Estimates for ideal, clean interfaces

| Crystal | Theory | Remark | Ideal work of separation [J m-2] |
|---|---|---|---|
| P42/nmc HfO2(100) on F-43m ZnS(100) | ML-r²SCAN+rVV10 | - | 1.18 |
| Co₂MnSi(110) on GeSe(100) | ML-r²SCAN+rVV10 | this method failed a lab check: work of separation | 1.37 |
| Fm-3m CoSi2(110) on I4/mmm NbPd3(101) | ML-r²SCAN+rVV10 | - | 3.84 |
| ErMg(111) on hexagonal GaN(10-10) | ML-r²SCAN+rVV10 | this method failed a lab check: work of separation | 2.82 |
| P6/mmm TaB2(0001) on P63/mmc K3Bi(10-10) | ML-r²SCAN+rVV10 | this method failed a lab check: work of separation | 0.9 |
| CuAlTe₂(110) on ZnSb(010) | ML-r²SCAN+rVV10 | - | 0.57 |
| fcc Co(100) on HfS₃(001) | ML-r²SCAN+rVV10 | this method failed a lab check: work of separation | 2.26 |
| Pnma SrV2O6(100) on P-4m2 CdZnTe2(100) [zincblende (110)] | ML-r²SCAN+rVV10 | - | 0.22 |
| Li₂Se(110) on LaOBr(001) | ML-r²SCAN+rVV10 | - | 0.35 |
| CoAl(110) on top of CaCO₃(10−14) | ML-r²SCAN+rVV10 | this method failed a lab check: a work of adhesion's change between two substrates | 0.65 |
| NbIr(101) on CoAsS(010) | ML-r²SCAN+rVV10 | this method failed a lab check: work of separation | 2.5 |
| P-3m1 PdTe2(0001) on P4/nmm InBi(102) | ML-r²SCAN+rVV10 | - | 0.54 |
| Tm(0001) on Ti₂Se(010) | ML-r²SCAN+rVV10 | - | 3.1 |
| CuAu(110) on Ba₂NF(10-14) | ML-r²SCAN+rVV10 | this method failed a lab check: work of separation | 1.36 |
| hexagonal CdSe(10-10) on RbI(100) | ML-r²SCAN+rVV10 | - | 0.26 |
| Zr₅Si₃(10-11) on KYS₂(10-14) | ML-r²SCAN+rVV10 | this method failed a lab check: work of separation | 1.33 |
| Rh(111) on V₃B₄(110) | ML-r²SCAN+rVV10 | - | 4.98 |
| CuPd(110) on SrO-ended SrTiO3(001) (cubic perovskite structure) | ML-r²SCAN+rVV10 | this method failed a lab check: a work of adhesion's change between two substrates | 1.04 |
| PtIn₂(110) on Sr₂Ge(100) | ML-r²SCAN+rVV10 | this method failed a lab check: work of separation | 1.3 |
| PtSn₂(110) on Pm(0001) | ML-r²SCAN+rVV10 | - | 2.59 |
| BaMoO₃(111) on hexagonal C(0001) | ML-r²SCAN+rVV10 | - | 1.38 |
| CsPbCl₃(110) on Cu₂HgGeS₄(001) | ML-r²SCAN+rVV10 | - | 0.29 |
| Fm-3m Cu(110) on C2/c SrAl4O7(110) | ML-r²SCAN+rVV10 | this method failed a lab check: work of separation | 1.45 |
| ErMg(111) on WN(10-10) | ML-r²SCAN+rVV10 | - | 3.1 |